## tetragonal Ga8Al7BiP16 (#121)
ML-HSE06 results
predicted band-gap energy: 0.5 eV